Machine-learning estimates, not calculations

| crystal | symmetry | case | theory | remark | result |
|---|---|---|---|---|---|
| HfO4Si | I41/amd | complex of interstitial hydrogen and an indium-on-silicon substitution | surrogate HSE | - | association energy (positive if bound) for (In_Si-H_i)^1+ from In_Si^0 + H_i^1+ 0.46 eV |
| zinc-blende SeZn | - | diffusion of the Ti_Zn-V_Zn complex, doubly negative | estimated HSE | - | migration barrier 1.56 eV |
| indium gallium zinc oxide (InGaZnO4) | P2/m | complex of a zirconium-on-indium substitution and a lithium-on-gallium substitution, chemically ordered alloy | ML-HSE | shallow levels aren't counted | acceptor ionization energy (1−/0) 0.81 eV |
| 4H-CSi | - | interstitial nickel (Ni_i) diffusion, singly positive | ML-r²SCAN | - | migration barrier 1.63 eV |
| zinc-blende GeSi | F-43m | complex of interstitial sodium and a tin-on-germanium substitution, chemically ordered alloy | surrogate HSE | - | association energy (positive if bound) for (Sn_Ge-Na_i)^1+ from Sn_Ge^0 + Na_i^1+ 0.11 eV |
| monoclinic HfO2 | P21/c | complex of interstitial hydrogen and a silicon-on-oxygen substitution | ML-HSE | - | association energy (positive if bound) for (Si_O-H_i)^3+ from Si_O^2+ + H_i^1+ 0.73 eV |
| zinc-blende AsGa | - | complex of an arsenic-site vacancy and a lithium-on-gallium substitution | ML-HSE | - | association energy (positive if bound) for E_F at midgap 1.41 eV |
| β-N4Si3 | - | complex of a selenium-on-nitrogen substitution and a niobium-on-silicon substitution | surrogate HSE | - | association energy (positive if bound) for (Nb_Si-Se_N)^1+ from Nb_Si^0 + Se_N^1+ 0.5 eV |
| c-In2O3 | - | complex of interstitial potassium and a beryllium-on-indium substitution | ML-estimated HSE | shallow levels aren't counted | donor level (0/1+) above E_v 0.81 eV |
| β-Ga2O3 | C2/m | complex of a titanium-on-gallium substitution and a molybdenum-on-gallium substitution | ML-estimated HSE | shallow levels aren't counted | triple donor level (2+/3+) above E_v 1.69 eV |
| diamond cubic Si | - | complex of a substitutional selenium dopant and a substitutional palladium dopant | ML-HSE | - | association energy (positive if bound) for E_F at midgap 1.34 eV |
| theta-Al2O3 | - | complex of interstitial hydrogen and a niobium-on-aluminum substitution | estimated HSE | - | association energy (positive if bound) for (Nb_Al-H_i)^1- from Nb_Al^0 + H_i^1- 0.72 eV |
| α-OSn | P4/nmm | complex of interstitial chlorine and an oxygen-site vacancy | ML-estimated HSE | - | association energy (positive if bound) for neutral pair from neutral constituents 1.38 eV |
| HfZrO4 | Pc | Ta on Hf's site next to interstitial Hf, an ordered alloy | estimated HSE | - | association energy (positive if bound) for (Ta_Hf-Hf_i)^0 from Ta_Hf^0 + Hf_i^0 1.18 eV |
| Cu2O | Pn-3m | As on O's site next to Mg on Cu's site | ML-HSE | shallow levels aren't counted | donor ionization energy (0/1+) 1.79 eV |
| wurtzite GaN | P63mc | complex of an oxygen-on-nitrogen substitution and a silver-on-gallium substitution | ML-HSE | - | association energy (positive if bound) for neutral pair from neutral constituents 3.46 eV |
| cubic O3Y2 | Ia-3 | complex of a silicon-on-yttrium substitution and a phosphorus-on-yttrium substitution | ML-predicted HSE | shallow levels aren't counted | transition level (1−/1+) above E_v 4.47 eV |
| zincite (OZn) | - | complex of an yttrium-on-zinc substitution and a fluorine-on-oxygen substitution | ML-HSE | - | association energy (positive if bound) for neutral pair from neutral constituents -0.54 eV |
| rhombohedral AlLaO3 | - | complex of a zinc-on-lanthanum substitution and an antimony-on-aluminum substitution | ML-predicted HSE | shallow levels aren't counted | triple donor level (2+/3+) above E_v 0.1 eV |
| α-quartz SiO2 | P3221 | Li on Si's site next to Mg on Si's site | estimated HSE | shallow levels aren't counted | double acceptor level (2−/1−) above E_v 3.78 eV |
| monoclinic O2Zr | - | complex of a silicon-on-zirconium substitution and an indium-on-zirconium substitution | surrogate HSE | shallow levels aren't counted | double acceptor level (2−/1−) above E_v 4.99 eV |
| zinc-blende InP | - | interstitial scandium (Sc_i) diffusion, singly positive | estimated r²SCAN | - | migration barrier 1.12 eV |
| diamond-cubic Ge | Fd-3m | complex of a substitutional lanthanum dopant and a substitutional boron dopant | ML-predicted HSE | - | association energy (positive if bound) for (B_Ge-La_Ge)^1- from B_Ge^1- + La_Ge^0 0.6 eV |
| rutile GeO2 | P42/mnm | As on O's site next to interstitial Mn | ML-predicted HSE | shallow levels aren't counted | transition level (3+/4+) above E_v 0.75 eV |